At the ML-DFT-r2SCAN level, MgSr₂Te₃O₁₂ (space group R3̄m, rhombohedral) shows a predicted rate of change of the minimum vertical gap with the natural logarithm of volume of -6.3 eV.
At the ML-r2SCAN+rVV10 level, AgKS₃O (space group Pmc2₁, orthorhombic) shows a predicted rate of change of the minimum vertical gap with the natural logarithm of volume of 1.4 eV.